In place of calculations or measurements, all entries below give a machine-learned model's estimate of what the named method would yield. Some random noise has been added.

System: Ag(001) on Mo2C(111) (ζ-Fe2N structure) with H at an areal density of 3.1 nm^-2 trapped beneath the film (remark: not checked against measurements); functional: estimated r2SCAN; relaxed separation energy per unit area: about 2.05 J/m².
Estimated r2SCAN+rVV10 predicts the work of separation after relaxation for the Bi(0001)-on-B-ended aluminium diboride-type HfB2(0001) interface carrying 1.1e15 atoms/cm² of Mn (remark: this method has passed no lab check, and failed one on pairs that react) to be 2.0 J/m2.
With the estimated r2SCAN+rVV10 functional, the relaxed interfacial work of separation for In(101)/La-ended La2SiO5(010) (X1 oxyorthosilicate structure) with 5.7 atoms of O per square nanometre between film and substrate (remark: this method failed a lab check: a work of adhesion's change between two substrates) works out to about 1.20 J/m².
Turning to the interface between Au(001) and CrB-type VB(111) containing B at 0.17 monolayer coverage (remark: this method has passed no lab check, and failed one on pairs that react), the estimated r2SCAN+rVV10 relaxed work of separation (cost per unit area of detaching the film, with the impurity on the more favourable face) amounts to 3.1 J/m².
For an interface holding an amount of O equivalent to 0.58 ML between W(110) and Ta2C(01-11) (anti-CdI2 structure) (remark: this method has passed no lab check, and failed one on pairs that react), the work of separation (relaxed separated slabs minus the joined interface, per unit area, with the impurity on its preferred side) expected from estimated r2SCAN+rVV10 is about 2.7 J/m2.
For reference, the estimated r2SCAN+rVV10 relaxed work of separation (cost per unit area of detaching the film, with the impurity on the more favourable face) for a layer of Ag(001) on a substrate of MgF2(110) (rutile structure) with 7.1e14 atoms/cm² of C sandwiched between them (remark: this method failed a lab check: a work of adhesion's change between two substrates) is 0.5 J/m2.
Question: For the La(111)/Ti2N(101) (anti-rutile structure) stack with 4.4 atoms of B per square nanometre between the layers (remark: this method has passed no lab check, and failed one on pairs that react), what is the relaxed work of separation (cost per unit area of detaching the film, with the impurity on the more favourable face) in estimated r2SCAN+rVV10? Answer: 2.80 J/m2.
For the relaxed separation work (lower of the values for leaving the impurity on the film or on the substrate) of an interface holding 7.9e14 atoms/cm² of F between Sn(100) and Nb2O5(111) (B-type pentoxide structure) (remark: this method failed a lab check: a work of adhesion's change between two substrates), estimated r2SCAN+rVV10 yields 1.0 J/m2.
In estimated r2SCAN+rVV10, the relaxed separation energy per unit area associated with the Nb(110)/TiAl-ended Ti3AlN(111) (antiperovskite structure) boundary decorated with 0.58 ML of Mg (remark: this method has passed no lab check, and failed one on pairs that react) is about 2.24 J/m2.
The value we adopt for the estimated r2SCAN work of separation (relaxed, with the impurity staying on whichever surface gives the lower energy) of the Sn(100)/VC(110) (rock salt structure) interface with S at a coverage of 0.94 ML (remark: not checked against measurements) is about 0.07 J/m².
The entry for paratellurite-type TeO2(101) covered first with Si at a dose of 3.5e14 cm^-2 and then with Ag(001) (remark: not checked against measurements) records the estimated r2SCAN relaxed separation energy per unit area as 0.2 J/m².
